Ruddlesden–Popper Zr2Sr3O7(310) surface [Cmc2_1] | ML-DFT (r2SCAN) | ionization potential (IP) 4.56 eV
RuTe [R3] | ML-hybrid DFT (HSE06) | predicted bandgap 0.11 eV
orthorhombic Mg3CdGe2Bi4O14 [Cmmm] | ML-DFT (r2SCAN) | G-modulus 54 GPa
a-Si0.64Sr0.36OxNy (N/(N+O) = 0.28) | ML-DFT (r2SCAN) (remark: a learned potential made the glass) | predicted E_gap (incl. tail states) 3.33 eV
rhombohedral Pd3S2(11-20) surface [R32] | ML-r2SCAN+rVV10 | electron work function 5.24 eV
InP0.125As0.875/Ga0.1875In0.8125P heterostructure, (001) orientation, at the in-plane lattice constant of InP | ML-HSE06 + spin-orbit coupling (remark: this method failed a lab check) | VBO (InAs0.875P0.125 − In0.8125Ga0.1875P) 0.46 eV
a-Si0.59La0.37Sr0.04O1.775 | ML-r2SCAN+rVV10 (remark: a learned potential made the glass) | formation energy E_f -3.34 eV per atom
rhombohedral Pb2TeS [R-3m] | ML-DFT (r2SCAN) | effective mass of electrons 0.169 mₑ
tetragonal Sn2TaSc3 [P4/mmm] | ML-DFT (r2SCAN) | predicted bandgap 0.00 eV
SiO2/HfO2 (amorphous, oxide dipole layer with V/Y = 50/50) | ML-DFT (r2SCAN) (remark: a learned potential made the glass; this method failed a lab check; the HfO2 is largely crystalline) | threshold voltage shift ΔVth -0.237 V
a-W0.65Zr0.17Hf0.12In0.06O2.62 | ML-r2SCAN+rVV10 (remark: a learned potential made the glass) | gravimetric density 5.81 g/cc
SiO2/HfO2 (amorphous, oxide dipole layer with P/Ce = 50/50) | ML-DFT (r2SCAN) (remark: a learned potential made the glass; this method failed a lab check; the HfO2 is largely crystalline) | threshold voltage shift ΔVth -0.591 V
GdB6–c-BN(001) interface | ML-r2SCAN with HSE06 band edges (remark: this method failed a lab check; 4f levels left out) | Ec − EF at the interface 2.78 eV
F-43m BeSe(110) on I4/mcm Ba3SiO5(112), fit 2 | ML-r2SCAN+rVV10 with HSE06 band edges | VBO (BeSe − Ba3SiO5) -2.24 eV
CdInGaGeN4 [Pc] | ML-r2SCANh | enthalpy of formation -0.23 eV per atom
InAc2F9 [P321] | ML-DFT (r2SCAN) | optical dielectric constant 2.43
trigonal NeCs2P6 [P31m] | ML-r2SCAN+rVV10 | G-modulus 8.3 GPa
Sr5Rh6Ga6 [Im-3m] | ML-DFT (r2SCAN) | predicted bandgap 0.00 eV
tetragonal AuCoCa2N [P4/mmm], neutral point defect Vac_N, N-rich | ML-DFT (r2SCAN) | formation energy 3.50 eV
CuGaSe2 [I-42d], Cu migration by the interstitial mechanism, charge: 1, path: the easiest | ML-r2SCAN on a learned potential's paths | barrier height for migration 0.08 eV
orthorhombic Zn2Zr [Fddd] | ML-PBEsol + spin-orbit coupling | resistivity ρ at 300 K 45.5 uOhm cm
cubic Pd2Co2O7 [Fd-3m], interstitial O diffusion, path: the easiest | ML-r2SCAN+U on a learned potential's paths | barrier height for migration 1.01 eV
monoclinic Zr3P2O8 [P2_1/c] | ML-r2SCAN+U (remark: without LO-TO splitting) | highest Γ-point phonon frequency 997 cm⁻¹
a-Hf0.57La0.24Ta0.19O1.975 | ML-r2SCAN with HSE06's shift (remark: a learned potential made the glass; this method failed a lab check) | predicted Tauc-plot optical bandgap 5.14 eV